According to ML-r²SCAN+rVV10 with HSE06 band edges, orthorhombic Ag₂BaSnSe₄(001) on a tetragonal LaCuOSe(100) substrate has a valence band offset ΔE_v (positive if lower in the substrate) of 0.3 eV. According to ML-r2SCAN meta-GGA, Zn₃Ta₄O₁₃ (P1̄) has a total (electronic + ionic) dielectric constant of 23. According to ML-r²SCAN with HSE06's shift, glassy Sn₂₇As₁₅Se₅₈ (at.%) (remark: a learned potential made the glass; this method failed a lab check) has a predicted band gap energy by the Tauc method of 1.1 eV. At the ML-r²SCAN+rVV10 level, the SSe (100) surface (Fm3̄m) shows a work function of 5.0 eV. According to ML-r2SCAN meta-GGA, Na₁₃Li (C2/m) has a free-carrier plasma frequency of 4.9 eV. According to an ML model of a dielectric-dependent hybrid with spin–orbit coupling, CaHf0.5Ti0.5O3/Na0.5Ag0.5TaO3 on CaZrO3(001) (remark: this method failed a lab check) has a conduction band offset ΔE_c (positive if lower in the first layer) of -0.6 eV. According to ML-DFT (PBEsol), YMg₅Sn (Pnma) has a K_0 of 44 GPa. According to ML-r2SCAN meta-GGA, MgSi₂Co₃ (P4/mmm) has a predicted VBM–CBM gap of 0.0 eV. At the ML-r²SCAN+rVV10 level, the CaBi₂Te₂Se₂ homobilayer (remark: this method failed a lab check) shows a work of separation of 0.28 J m⁻². According to ML-r2SCAN meta-GGA, Va_O[0] in NbAsIrWO₈ (R3m) (O-rich conditions) has a formation enthalpy of 3.4 eV. According to an ML model of a dielectric-dependent hybrid with spin–orbit coupling, the NaTa₀.₂₅Sb₀.₇₅O₃/KNbO₃ interface on a (001) SrTiO₃ substrate (remark: this method failed a lab check) has a valence band offset ΔE_v (positive if lower in the second layer) of -0.7 eV. At the ML-r²SCAN+rVV10 level, a film of Tl(0001) on TiAl-terminated Ti₃AlN(001) (remark: this method failed a lab check) shows a work of separation of 1.5 J m⁻². According to ML-r²SCAN+rVV10, SrZn4Bi2Te3S5 (Pnma) (at 300 K) has a phonon thermal conductivity of the isotopically pure crystal of 1.1 W/(m K). At the ML-r2SCAN meta-GGA level, Ra₂BaKPd₄ (P2₁/m) shows a modulus of elasticity in shear of 12 GPa. At the ML-r²SCAN+rVV10 level, Ba9Mn3Sb16Pd9Pt2 (P63/mmc) shows a K_0 of 67 GPa. According to ML-r2SCAN meta-GGA, SrGa₅Zn (Pmm2) has a K_0 of 54 GPa. At the ML-r2SCAN meta-GGA level, Y₃In₃Ag₃Ir₃Pd₄Au₄ (Amm2) shows an enthalpy of formation of -0.5 eV per atom. According to ML-r2SCAN meta-GGA, ZrV₃S₈ (Cm) has a modulus of elasticity in shear of 22 GPa. At the ML-r²SCAN with HSE06's shift level, glassy TiO₂–ZrO₂ (63 mol% TiO₂, 37 mol% ZrO₂) (remark: a learned potential made the glass; this method failed a lab check) shows a predicted band gap energy by the Tauc method of 4.1 eV. According to ML-r2SCAN meta-GGA, LiMg(CO₃)(OH) (Pmn2₁) has a total (electronic + ionic) dielectric constant of 5.7. According to ML-r2SCAN meta-GGA, the Sr₂Mg₃Ga₂ (311̄) surface (C2/m) has a work function of 3.2 eV. According to ML-r2SCAN meta-GGA, a SrVO₃/3C-SiC(100) Schottky contact has a specific interfacial energy of -1.2 J m⁻². According to ML-r²SCAN+rVV10, a film of Au(111) on NaF(001) (remark: this method failed a lab check) has a work of separation of 0.4 J m⁻². At the ML-r2SCAN meta-GGA level, Mg7Al8NiIr4 (Pnnm) shows a predicted VBM–CBM gap of 0.0 eV. According to ML-DD-RSH-CAM, Si_Ga in ZnGa₂Te₄ (I4̄) (remark: further charges may be stable) has a (0/1+) CTL above the VBM of 1.7 eV. At the ML-DFT (PBEsol) level, Sc₅Sm₃Ni₈ (Pm3̄m) shows an enthalpy of formation of -0.4 eV per atom. According to ML-r2SCAN meta-GGA, the Cs₂AuZn (112̄0) surface (R3m) has a γ_surf of 0.1 J m⁻². At the ML-r²SCAN+rVV10 level, a film of Li(110) on corundum-structured Al₂O₃(0001) (remark: this method failed a lab check) shows a work of separation of 1.7 J m⁻². At the ML-r²SCAN+rVV10 level, a cubic K₂PtCl₆(110)/cubic SrTiO₃(110) stack (remark: this method failed a lab check) shows a work of separation of 0.4 J m⁻². At the ML-r²SCAN+rVV10 level, amorphous Al35In13Te52 (remark: a learned potential made the glass) shows a density of 4.8 g/cm³. At the ML-r2SCAN meta-GGA level, the CaGa₂Se₄ (101) surface (I4̄) shows a γ_surf of 0.4 J m⁻². According to ML-r²SCAN+U, BaLa2VO6 (Amm2) (remark: without LO-TO splitting) has a maximum zone-center phonon frequency (no LO-TO splitting) of 718 cm^-1.